These calculated values have been blurred a little, so none is exact.

[approximate HSE06] The metastable ε(0/+) − E_v for the V(As)-Hᵢ associate in zinc-blende AlAs is 0.28 eV.
Approximate r2SCAN puts the metastable ε(3-/2-) − E_v for the Si(Al)-V(N) associate in wurtzite AlN at 4.31 eV.
In this work, the metastable ε(0/+) − E_v for P(Si) in low quartz (SiO₂) at the approximate r2SCAN level is 5.39 eV.
For a system consisting of the Al(Ti)-N(O) associate in anatase TiO₂ (#141), the approximate r2SCAN metastable ε(2+/3+) − E_v is about 2.07 eV.
For a system consisting of V(Ti) in anatase TiO₂ (remark: the host may rearrange around v_Ti(0)), the approximate HSE06 metastable ε(-/0) − E_v is 1.72 eV.
In the case of the F(O)-F(O) associate in wurtzite BeO, the metastable ε(-/0) − E_v from approximate HSE06 is 8.55 eV.
Within approximate HSE06, the metastable ε(0/+) − E_v for the F(O)-Hf(Al) associate in theta-Al₂O₃ comes to about 4.48 eV.
For the metastable ε(5+/6+) − E_v for C on O's site next to C on O's site in monoclinic ZrO2 (P21/c) (remark: C_O–C_O(+6) may not be converged; a level of C_O–C_O may be missing), the approximate HSE06 value is about 1.7 eV.
For the metastable ε(+/2+) − E_v for the Si(Ga)-Hᵢ associate in zinc-blende GaP, the approximate HSE06 value is 0.98 eV.
Approximate r2SCAN puts the metastable ε(2-/-) − E_v for Y on La's site next to a vacancy of O in hexagonal La2O3 (P-3m1) at 3.97 eV.
